A fitted model's guesses for known or invented materials.

When tetragonal BaYIn (P4/nmm, tetragonal) is calculated with ML-r²SCAN, the average linear thermal expansion coefficient at 300 K is 13 10⁻⁶/K.
We ran ML-r2SCAN+rVV10, quasi-harmonic to first order on cubic RaLa2O4 (Fd-3m, cubic) and found that its αV/3 at 300 K (r2SCAN) is 6 10⁻⁶/K.
We ran ML-r²SCAN on V2InCu5O10 (I4/m) and found that its average linear thermal expansion coefficient at 300 K is 8 10⁻⁶/K.
We ran ML-r²SCAN on orthorhombic hafnium monosilicide (Pnma, orthorhombic) and found that its average linear thermal expansion coefficient at 300 K is 7 10⁻⁶/K.
We ran ML-r2SCAN, quasi-harmonic to first order on hexagonal MoMg3 (P6_3/mmc, hexagonal) and found that its αV/3 at 300 K (r2SCAN) is 14 10⁻⁶/K.
When Sc4SnGe7N12 (I213) is calculated with ML-r2SCAN, quasi-harmonic to first order, the αV/3 at 300 K (r2SCAN) is 6 10⁻⁶/K.
We ran ML-r2SCAN, quasi-harmonic to first order on monoclinic La2ScAlO6 (P2_1/c, monoclinic) and found that its αV/3 at 300 K (r2SCAN) is 8 10⁻⁶/K.
When Be2GeS4 (Pmn21) is calculated with ML-r2SCAN+rVV10, quasi-harmonic to first order, the αV/3 at 300 K (r2SCAN) is 8 10⁻⁶/K.